## CaRa₂IO₆ [No. 225]
ML-HSE06 results
predicted bandgap energy: 0.05 eV

## Zn₂HgSe₃ [No. 9], Ni dopant on a Hg site (Ni_Hg)
ML-r2SCAN+rVV10 with HSE06 band edges results
remark: further charges may be stable
(0/-1) acceptor level above the valence band: 1.39 eV

## Ti₂ZrThO₇ [No. 62]
ML-r2SCAN+U and HSE06 results
static dielectric constant κ: 22.9

## Sr₃LiSbO₆ [No. 15]
ML-r2SCAN results
hole effective mass mh*: 3.5 m₀